# ML estimates (not calculations)

compound; functional; remark; result
amorphous Si77La18Ti5 oxide; ML-r2SCAN meta-GGA; a learned potential made the glass; estimated band gap Eg including band-tail states 3.8 eV
amorphous Si0.83Y0.17O1.92; ML-HSE06 hybrid DFT; a learned potential made the glass; estimated band gap Eg including band-tail states 6.0 eV
amorphous Ta0.54Si0.35Mg0.11O2.16; ML-HSE06 hybrid DFT; a learned potential made the glass; estimated band gap Eg including band-tail states 4.9 eV
amorphous Y55Sb45 oxide; ML-HSE06 hybrid DFT; a learned potential made the glass; estimated band gap Eg including band-tail states 4.2 eV
amorphous Pb0.24Ge0.18Se0.58; ML-HSE06 hybrid DFT; a learned potential made the glass; estimated band gap (tail states excluded) 2.1 eV
amorphous Te95Sc5 oxynitride with 21% N; ML-HSE06 hybrid DFT; a learned potential made the glass; estimated band gap Eg including band-tail states 2.8 eV
amorphous Si0.88As0.12; ML-r²SCAN+D3; a learned potential made the glass; estimated band gap (tail states excluded) 1.7 eV
amorphous Mg78Ti22 oxynitride with 37% N; ML-HSE06 hybrid DFT; a learned potential made the glass; estimated band gap Eg including band-tail states 3.3 eV
amorphous As56S34Se10; ML-r²SCAN+D3; a learned potential made the glass; estimated band gap (tail states excluded) 1.7 eV
amorphous Si-Se (50 at.% Se, balance Si); ML-r²SCAN+D3; a learned potential made the glass; estimated band gap (tail states excluded) 1.9 eV
amorphous Ge0.7Sc0.3O1.85; ML-r2SCAN meta-GGA; a learned potential made the glass; estimated band gap Eg including band-tail states 3.7 eV
amorphous Si51Se42Fe7 oxide; ML-r2SCAN meta-GGA; a learned potential made the glass; estimated band gap Eg including band-tail states 3.5 eV
amorphous Si0.5Al0.5O1.75; ML-HSE06 hybrid DFT; a learned potential made the glass; estimated band gap Eg including band-tail states 5.7 eV
amorphous Si0.84Te0.16; ML-HSE06 hybrid DFT; a learned potential made the glass; estimated band gap (tail states excluded) 1.8 eV
amorphous gallium oxynitride (N/(N+O) = 0.12); ML-r2SCAN meta-GGA; a learned potential made the glass; estimated band gap Eg including band-tail states 2.7 eV
amorphous silicon lanthanum titanium oxynitride (La/(Si+La+Ti) = 0.34, Ti/(Si+La+Ti) = 0.31, N/(N+O) = 0.23); ML-r2SCAN meta-GGA; a learned potential made the glass; estimated band gap Eg including band-tail states 2.6 eV
amorphous Si0.83Al0.1Sr0.07O1.88; ML-r2SCAN meta-GGA; a learned potential made the glass; estimated band gap Eg including band-tail states 4.7 eV
amorphous Ge0.22Se0.78; ML-HSE06 hybrid DFT; a learned potential made the glass; estimated band gap (tail states excluded) 2.4 eV
amorphous Sr54Al46 oxynitride with 40% N; ML-HSE06 hybrid DFT; a learned potential made the glass; estimated band gap Eg including band-tail states 2.8 eV
amorphous Si0.55Ta0.31Mg0.14O2.02; ML-r2SCAN meta-GGA; a learned potential made the glass; estimated band gap Eg including band-tail states 3.9 eV
amorphous Al0.24As0.26Te0.24Se0.26; ML-HSE06 hybrid DFT; a learned potential made the glass; estimated band gap (tail states excluded) 2.0 eV
amorphous Si0.8Sr0.2O1.8; ML-r2SCAN meta-GGA; a learned potential made the glass; estimated band gap Eg including band-tail states 4.3 eV
amorphous Si43Ti38Mg19 oxynitride with 23% N; ML-r2SCAN meta-GGA; a learned potential made the glass; estimated band gap Eg including band-tail states 2.2 eV
amorphous La0.64Si0.33Y0.03O1.66; ML-r2SCAN meta-GGA; a learned potential made the glass; estimated band gap Eg including band-tail states 4.3 eV
amorphous Si80Ta15Sc5 oxide; ML-HSE06 hybrid DFT; a learned potential made the glass; estimated band gap Eg including band-tail states 5.4 eV
amorphous Si25As5Te70; ML-r²SCAN+D3; a learned potential made the glass; estimated band gap (tail states excluded) 1.3 eV
amorphous Si0.59Ta0.18Y0.18Al0.05O1.98; ML-r2SCAN meta-GGA; a learned potential made the glass; estimated band gap Eg including band-tail states 4.1 eV
amorphous silicon titanium magnesium oxynitride (Ti/(Si+Ti+Mg) = 0.18, Mg/(Si+Ti+Mg) = 0.16, N/(N+O) = 0.25); ML-HSE06 hybrid DFT; a learned potential made the glass; estimated band gap Eg including band-tail states 3.3 eV
amorphous Ge0.18As0.18Te0.36Se0.28; ML-HSE06 hybrid DFT; a learned potential made the glass; estimated band gap (tail states excluded) 1.6 eV
amorphous Ge0.16Sb0.15S0.69; ML-HSE06 hybrid DFT; a learned potential made the glass; estimated band gap (tail states excluded) 2.7 eV
amorphous Sr0.56Te0.44O1.44; ML-r2SCAN meta-GGA; a learned potential made the glass; estimated band gap Eg including band-tail states 2.9 eV
amorphous Si0.54Al0.22La0.19Sr0.05O1.75; ML-r2SCAN meta-GGA; a learned potential made the glass; estimated band gap Eg including band-tail states 4.4 eV